Estimates, from a fitted model

# ML-estimated Debye temperature [K]; ML-estimated thermal conductivity [W m⁻¹ K⁻¹]; ML-estimated bulk modulus B [GPa]
BaCd0.5Sr0.5SbF = 223 1.26 41.3
Ru2IrP = 335 18.0 289
Ba2MgMn2As2O2 = 270 2.50 60
LaCu0.36Ag0.04Te2 [Pbcm, no. 57] = 213 0.87 53
Ba0.85Ir3.8Ru0.2As12 = 306 3.98 136
SmCo2Ru3 = 290 12.7 173
Ba2Y0.25V0.75Cu3O6.85 = 359 1.54 93
MoSnSe2 = 209 4.73 56
Ho2Zn5Sn = 296 19.3 76
Fe2MnO3 = 445 4.59 142
GdInAs = 207 9.1 60
BaPtB3 = 384 19.0 114
Al0.5Ga0.5 = 324 95 67
Lu0.4Sc0.6MnSi = 408 3.92 113
HfAl4V2 = 511 13.3 133
Ti0.962B1.016W0.0207N0.0013 = 873 47.1 211
Pb0.9Ba0.1O2 = 279 4.06 123
ErCr6Se8 = 246 1.27 69
LuV6Ge6 = 505 5.01 156
Si2Ir6Ge5 = 253 12.4 187
Ce3Bi4Rh3 = 211 1.39 90
As0.94P0.06 = 246 3.86 36.1
Dy2ZnFeSe5 = 226 1.24 61
Li2Nd2Hf2Co2O11 = 462 2.52 149